A fitted model's guesses for known or invented materials.

Compound  Symmetry  Case  Functional  E_vac − EF [eV]
LaAg2Bi2  Cmcm  (011) surface  ML-r²SCAN  4.06